Formula  Space group  Method  Modulus of elasticity in shear [GPa]
Dy5Nb4Te  I4/m  ML-r2SCAN  27.6